These calculated values have been blurred a little, so none is exact.

The approximate HSE06 hybrid DFT migration barrier (in all three dimensions) for diffusion of interstitial He in boron nitride (BN) (No. 216, zinc-blende, charge state 0) is 2.42 eV.
In this work, the migration barrier (along [0 0 1]) for migration of the Y(Ti)–V(Ti) pair in titania (TiO2) (No. 136, rutile, charge state -5) (remark: The guest and the vacancy have formal charges of one sign, so they may repel, and be kept together only by the definition) at the approximate HSE06 hybrid DFT level is about 2.1 eV.
The table lists the approximate HSE06 hybrid DFT migration barrier (in all three dimensions) for diffusion of interstitial Si in zinc(II) sulfide (ZnS) (No. 216, zinc-blende, charge state +4) (remark: In r2SCAN a form with the displaced host atom further from the guest, or the host further rearranged, lies up to 0.5 eV below the lowest compact form) as about 2.2 eV.
Modelling diffusion of interstitial P in silicon carbide (SiC) (No. 186, 4H, charge state -1) with approximate HSE06 hybrid DFT, one finds that the migration barrier (within the (0 0 1) plane) is about 1.79 eV.
The predicted migration barrier (within the (0 0 1) plane) for diffusion of interstitial Si in aluminum nitride (AlN) (charge state 0), using approximate r2SCAN meta-GGA, is 0.2 eV.
Method: approximate HSE06 hybrid DFT; property: migration barrier (in all three dimensions); structure: diffusion of interstitial Zr in yttrium(III) oxide (Y2O3) (No. 206, bixbyite, charge state +4) (remark: r2SCAN's barrier changed by -0.51 eV from the smaller supercell to the larger, so it may not be converged in the cell's size; In r2SCAN a form with the displaced host atom further from the guest, or the host further rearranged, lies up to 0.5 eV below the lowest compact form); value: 1.76 eV.
Here the migration barrier (in all three dimensions) for He migration by the interstitial mechanism in Ti (P63/mmc, hcp) is given by approximate r2SCAN meta-GGA as 0.3 eV.
For a system consisting of Ge migration by the vacancy mechanism in SiC (P63mc, 4H, on Si's site, paired with a vacancy of Si, charge 0, unpaired electrons: 2), the approximate HSE06 hybrid DFT migration barrier (at least along [2 1 0]) is about 5.0 eV.
What does approximate r2SCAN meta-GGA give for the migration barrier (within the (0 0 1) plane) of diffusion of interstitial Al in boron nitride (BN) (No. 194, hexagonal, charge state +3)? about 0.81 eV.
According to approximate HSE06 hybrid DFT, the migration barrier (within the (0 0 1) plane) for S migration by the interstitial mechanism in GaN (P63mc, wurtzite, charge 0) equals about 1.2 eV.
According to approximate r2SCAN meta-GGA, the migration barrier (in all three dimensions) for diffusion of interstitial P in lanthanum aluminum oxide (LaAlO3) (No. 167, rhombohedral, charge state +5) (remark: r2SCAN's barrier changed by +0.54 eV from the smaller supercell to the larger, so it may not be converged in the cell's size) equals 0.9 eV.
Our approximate r2SCAN meta-GGA estimate of the migration barrier (in all three dimensions) for diffusion of interstitial Pd in yttrium aluminum garnet (Y3Al5O12) (No. 230, garnet, charge state 0) is 0.4 eV.
The approximate HSE06 hybrid DFT prediction for the migration barrier (within the (0 0 1) plane) of diffusion of interstitial Pd in boron nitride (BN) (No. 194, hexagonal, charge state 0) is about 0.17 eV.
For migration of the Ge(Ti)–V(Ti) pair in titania (TiO2) (No. 141, anatase, charge state -4) (remark: The r2SCAN search in 96 sites also met a path whose top is at only about 2.0 eV), the migration barrier (within the (1 0 -1) plane) at the approximate r2SCAN meta-GGA level of theory is about 2.5 eV.
In the case of diffusion of interstitial F in ordered Si0.5Ge0.5 (No. 216, ordered zinc-blende, charge state +1) (remark: At the lowest form or the saddle a carrier is only weakly bound, and spreads over much of the supercell), the migration barrier (in all three dimensions) from approximate HSE06 hybrid DFT is about 1.41 eV.
The approximate HSE06 hybrid DFT value of the migration barrier (in all three dimensions) for diffusion of interstitial O in cadmium telluride (CdTe) (charge state -2) (remark: The lowest form's or the saddle's largest moves, in the smaller cell and then in HSE06, add up to over 0.8 Å, so HSE06's value is less sure) is about 1.67 eV.
The approximate HSE06 hybrid DFT number for the migration barrier (along [0 1 0]) of diffusion of interstitial In in gallia (Ga2O3) (No. 12, β-phase, charge state +3) (remark: In r2SCAN a form with the displaced host atom further from the guest, or the host further rearranged, lies up to 0.2 eV below the lowest compact form) is about 0.9 eV.
In the approximate HSE06 hybrid DFT description of diffusion of interstitial Hf in yttrium(III) oxide (Y2O3) (No. 206, bixbyite, charge state +4) (remark: r2SCAN's barrier changed by -0.49 eV from the smaller supercell to the larger, so it may not be converged in the cell's size; In r2SCAN a form with the displaced host atom further from the guest, or the host further rearranged, lies up to 0.4 eV below the lowest compact form), the migration barrier (in all three dimensions) is 1.7 eV.
